# Neural-network predictions for known or invented materials (not simulated directly)

When Si in dilute solid solution in ω-Hf is calculated with ML-DFT (r2SCAN), the enthalpy of solution from the pure element is -0.6 eV.